Estimates for ideal, clean interfaces

Within ML-predicted r²SCAN+rVV10, P-3m1 TiSe2(0001) on I4/mcm KN3(001) (remark: this method failed a lab check: work of separation) is found to have a work of separation W<sub>sep</sub> of 0.2 J/m^2.
Within ML-predicted r²SCAN+rVV10, CsCl-type NdHg(100) on a cubic LaZn(111) substrate is found to have a work of separation W<sub>sep</sub> of 2.1 J/m^2.
Within ML-predicted r²SCAN+rVV10, hexagonal NbAu<sub>2</sub>(10-10) on a monoclinic SrGa<sub>4</sub>O<sub>7</sub>(001) substrate (remark: this method failed a lab check: work of separation) is found to have a work of separation W<sub>sep</sub> of 2.8 J/m^2.
Within ML-predicted r²SCAN+rVV10, P6/mmm NdGa2(10-12) on P-4m2 CdZnTe2(001) [zincblende (100)] (remark: this method failed a lab check: work of separation) is found to have a work of separation W<sub>sep</sub> of 1.6 J/m^2.
Within ML-predicted r²SCAN+rVV10, fluorite-type mercuric fluoride (111) on a monoclinic bismuth dioxide (111) substrate is found to have a work of separation W<sub>sep</sub> of 1.3 J/m^2.
Within ML-predicted r²SCAN+rVV10, Re(0001) on Bi2O3(−101) (bismite structure) (remark: this method failed a lab check: a work of adhesion's change between two substrates) is found to have a work of separation W<sub>sep</sub> of 1.6 J/m^2.
a ruthenium(0001) coating on lithium phosphate (010) was studied in ML-predicted r²SCAN+rVV10 (remark: this method failed a lab check: a work of adhesion's change between two substrates), where its work of separation W<sub>sep</sub> equals 0.8 J/m^2.
Within ML-predicted r²SCAN+rVV10, tetragonal pentaniobium trisilicide (110) on an orthorhombic ditungsten carbide (010) substrate is found to have a work of separation W<sub>sep</sub> of 5.8 J/m^2.
orthorhombic Ag<sub>3</sub>Sn(001) on a bcc molybdenum(100) substrate was studied in ML-predicted r²SCAN+rVV10, where its work of separation W<sub>sep</sub> equals 3.3 J/m^2.
Im-3m V(100) on C2/m Zn2V2O7(110) was studied in ML-predicted r²SCAN+rVV10 (remark: this method failed a lab check: work of separation), where its work of separation W<sub>sep</sub> equals 3 J/m^2.
zircon-type calcium chromate (101) on an orthorhombic Li<sub>2</sub>PdO<sub>2</sub>(001) substrate was studied in ML-predicted r²SCAN+rVV10, where its work of separation W<sub>sep</sub> equals 0.9 J/m^2.
orthorhombic V<sub>6</sub>Si<sub>5</sub>(011) on an orthorhombic Ta<sub>3</sub>S<sub>2</sub>(010) substrate was studied in ML-predicted r²SCAN+rVV10, where its work of separation W<sub>sep</sub> equals 1.4 J/m^2.
P21/c Ca3WO6(001) on I-42d CuGaS2(101) was studied in ML-predicted r²SCAN+rVV10, where its work of separation W<sub>sep</sub> equals 1.2 J/m^2.
rhombohedral antimony(0001) on a cubic ScNiBi(110) substrate was studied in ML-predicted r²SCAN+rVV10 (remark: this method failed a lab check: work of separation), where its work of separation W<sub>sep</sub> equals 0.9 J/m^2.
Within ML-predicted r²SCAN+rVV10, a lanthanum(111) coating on Ta-ended ε-TaN-structured tantalum nitride (0001) (remark: this method has passed no lab check, and failed one on pairs that react) is found to have a work of separation W<sub>sep</sub> of 3.5 J/m^2.
face-centered cubic silver(100) on a cubic cobalt aluminide (100) substrate was studied in ML-predicted r²SCAN+rVV10, where its work of separation W<sub>sep</sub> equals 3.7 J/m^2.
Within ML-predicted r²SCAN+rVV10, hexagonal ZrNi<sub>3</sub>(10-11) on a face-centered cubic nickel(100) substrate is found to have a work of separation W<sub>sep</sub> of 4.3 J/m^2.
Within ML-predicted r²SCAN+rVV10, trigonal magnesium chloride (0001) on a wurtzite-stannite copper zinc silicon sulfide (010) substrate is found to have a work of separation W<sub>sep</sub> of 0.2 J/m^2.
cubic scandium dodecaboride (110) on an orthorhombic scandium(III) sulfide (001) substrate was studied in ML-predicted r²SCAN+rVV10 (remark: this method failed a lab check: work of separation), where its work of separation W<sub>sep</sub> equals 1.8 J/m^2.
Within ML-predicted r²SCAN+rVV10, monoclinic Ni<sub>3</sub>Sn<sub>4</sub>(100) on a D03 triiron aluminide (100) substrate is found to have a work of separation W<sub>sep</sub> of 3.9 J/m^2.
L10 NbIr(101) on a scheelite-type zirconium germanate (001) substrate was studied in ML-predicted r²SCAN+rVV10 (remark: this method failed a lab check: work of separation), where its work of separation W<sub>sep</sub> equals 2.1 J/m^2.
C15 NdMg<sub>2</sub>(100) on a cubic SrTl(100) substrate was studied in ML-predicted r²SCAN+rVV10, where its work of separation W<sub>sep</sub> equals 1.6 J/m^2.
Within ML-predicted r²SCAN+rVV10, kesterite CZTS(001) on a cubic Cu<sub>3</sub>VS<sub>4</sub>(100) substrate is found to have a work of separation W<sub>sep</sub> of 1.4 J/m^2.
Cmc21 WP2(010) on Fddd TiSi2(001) was studied in ML-predicted r²SCAN+rVV10, where its work of separation W<sub>sep</sub> equals 2 J/m^2.
Within ML-predicted r²SCAN+rVV10, C15 LuIr<sub>2</sub>(110) on a tetragonal Hf<sub>3</sub>Ge(100) substrate is found to have a work of separation W<sub>sep</sub> of 5.1 J/m^2.
Within ML-predicted r²SCAN+rVV10, Ag(001) on HfO2(001) (baddeleyite structure) (remark: this method failed a lab check: a work of adhesion's change between two substrates) is found to have a work of separation W<sub>sep</sub> of 0.8 J/m^2.
Fm-3m CsH(110) on I-42d CuAlSe2(110) was studied in ML-predicted r²SCAN+rVV10, where its work of separation W<sub>sep</sub> equals 0.6 J/m^2.
cubic niobium-germanium(110) on a C15 MgCu<sub>2</sub>(100) substrate was studied in ML-predicted r²SCAN+rVV10, where its work of separation W<sub>sep</sub> equals 3.6 J/m^2.
Within ML-predicted r²SCAN+rVV10, hcp osmium(0001) on a tetragonal Pt<sub>3</sub>Ge(112) substrate is found to have a work of separation W<sub>sep</sub> of 4.1 J/m^2.
cubic niobium nitride (100) on a cubic LaMg<sub>2</sub>(100) substrate was studied in ML-predicted r²SCAN+rVV10, where its work of separation W<sub>sep</sub> equals 2 J/m^2.
Within ML-predicted r²SCAN+rVV10, an AgMg(110) coating on Sr-ended SrVO<sub>3</sub>(001) (remark: this method has passed no lab check, and failed one on pairs that react) is found to have a work of separation W<sub>sep</sub> of 1 J/m^2.
Within ML-predicted r²SCAN+rVV10, Pbcn FeAl3Si2(001) on P4/mmm BaNb4O6(001) is found to have a work of separation W<sub>sep</sub> of 2.2 J/m^2.